Machine-learning estimates, not calculations

Calculations on the S_O-Si_Al complex in sapphire (Al2O3) with ML-predicted HSE yield a pairing energy for S_O^2+ + Si_Al^+ -> (S_O-Si_Al)^3+ (energy released on pairing) of -0.6 eV.
Calculations on the N_O-N_i complex in tetragonal SrTiO3 (space group I4/mcm) with ML-HSE yield a pairing energy for N_O^5+ + N_i^2+ -> (N_O-N_i)^7+ (energy released on pairing) of 0.2 eV.
Calculations on the Ge_Ga-Cr_i complex in gallium nitride (GaN) with ML-HSE (remark: shallow levels aren't counted) yield a trap level Et − Ev (3+/2+) of 1.09 eV.
Calculations on the O_Ga-Li_i complex in β-Ga2O3 with estimated HSE yield a pairing energy for O_Ga^2- + Li_i^+ -> (O_Ga-Li_i)^- (energy released on pairing) of 2.28 eV.
Calculations on the In_Zr-Sb_Zr complex in monoclinic ZrO2 (space group P21/c) with ML-HSE (remark: shallow levels aren't counted) yield a trap level Et − Ev (+/0) of 0.44 eV.
With ML-estimated HSE, we obtain for the Na_Hf-Fe_i complex in baddeleyite-type HfO2 a pairing energy for Na_Hf^3- + Fe_i^0 -> (Na_Hf-Fe_i)^3- (energy released on pairing) of 0.58 eV.
With surrogate HSE, we obtain for the I_O-V_Ge complex in α-quartz GeO2 (space group P3121) (remark: shallow levels aren't counted) a trap level Et − Ev (-/2-) of 4.84 eV.
With ML-estimated r²SCAN, we obtain for Sr migration by the interstitial mechanism in YF3 (space group Pnma) (orthorhombic, charge +2) a migration barrier of 1.64 eV.
Calculations on the Nb_In-V_O complex in c-In2O3 with surrogate HSE yield a pairing energy for Nb_In^2+ + V_O^2+ -> (Nb_In-V_O)^4+ (energy released on pairing) of -1.28 eV.
Calculations on vacancy-assisted diffusion of substitutional Cd on C sites in cubic SiC (space group F-43m) (3C, q=+2) with ML-predicted r²SCAN yield a migration barrier of 5.42 eV.
Calculations on Hf diffusing interstitially in hexagonal beryllium oxide (BeO) (space group P63mc) (wurtzite, q=+4) with ML-estimated HSE yield a migration barrier of 2.85 eV.
Calculations on the H_i-Mn_i complex in Si with ML-predicted HSE (remark: shallow levels aren't counted) yield a trap level Et − Ev (+/0) of 0.67 eV.
With surrogate HSE, we obtain for vanadium diffusing interstitially in cubic C (space group Fd-3m) (diamond-cubic, q=+2) a migration barrier of 2.15 eV.
With ML-predicted HSE, we obtain for Cl on As's site next to Sn on Ga's site in zinc-blende GaAs (space group F-43m) a pairing energy for Cl_As^+ + Sn_Ga^+ -> (Cl_As-Sn_Ga)^2+ (energy released on pairing) of -0.12 eV.
With estimated HSE, we obtain for the Li_Si-N_i complex in α-quartz SiO2 (space group P3221) a pairing energy for EF at the VBM (energy released on pairing) of 2.49 eV.
Calculations on the As_P-Ga_P complex in indium phosphide (InP) with ML-HSE yield a pairing energy for As_P^0 + Ga_P^2+ -> (As_P-Ga_P)^2+ (energy released on pairing) of 0.23 eV.
Calculations on the Na_Hf-F_i complex in monoclinic hafnium zirconium oxide (HfZrO4) (space group Pc) (atomically ordered alloy) with ML-estimated HSE (remark: shallow levels aren't counted) yield a trap level Et − Ev (2-/4-) of 2.13 eV.
Calculations on W on Zn's site next to interstitial H in zinc-blende ZnS (space group F-43m) with ML-HSE yield a pairing energy for W_Zn^+ + H_i^- -> (W_Zn-H_i)^0 (energy released on pairing) of 1.41 eV.
Calculations on Co diffusing interstitially in rhombohedral lithium tantalum oxide (LiTaO3) (space group R3c) (rhombohedral, q=+1) with ML-r²SCAN yield a migration barrier of 1.18 eV.
Calculations on Pd diffusing interstitially in cubic BAs (space group F-43m) (zinc-blende, q=0) with ML-HSE yield a migration barrier of 1.04 eV.
Calculations on K on Zn's site next to Na on In's site in InGaZnO4 (space group P2/m) (an ordered alloy) with ML-estimated HSE yield a pairing energy for K_Zn^+ + Na_In^0 -> (K_Zn-Na_In)^+ (energy released on pairing) of 1.2 eV.
Calculations on Al on La's site next to C on La's site in hexagonal La2O3 (space group P-3m1) with ML-predicted HSE (remark: shallow levels aren't counted) yield a trap level Et − Ev (3+/2+) of 0.58 eV.
Calculations on the Se_S-Co_i complex in 2H-WS2 with estimated HSE (remark: shallow levels aren't counted) yield a trap level Et − Ev (+/0) of 1.26 eV.
With surrogate HSE, we obtain for the As_N-Re_Al complex in aluminum nitride (AlN) a pairing energy for As_N^+ + Re_Al^2+ -> (As_N-Re_Al)^3+ (energy released on pairing) of 0.23 eV.
Calculations on C on As's site next to F on As's site in zinc-blende AlAs (space group F-43m) with estimated HSE (remark: shallow levels aren't counted) yield a trap level Et − Ev (+/0) of 1.21 eV.
Calculations on the V_O-Cl_i complex in rhombohedral perovskite LaAlO3 with surrogate HSE yield a pairing energy for EF at the VBM (energy released on pairing) of 0.33 eV.
Calculations on the Cu_i-Mn_i complex in anatase TiO2 (space group I41/amd) with surrogate HSE (remark: shallow levels aren't counted) yield a trap level Et − Ev (5+/4+) of 1.65 eV.
With ML-predicted HSE, we obtain for the N_Si-Li_i complex in zinc blende SiGe (atomically ordered alloy) a pairing energy for EF at the CBM (energy released on pairing) of 0.98 eV.
With surrogate r²SCAN, we obtain for W diffusing interstitially in tetragonal tin oxide (SnO2) (space group P42/mnm) (rutile, q=+4) a migration barrier of 1.49 eV.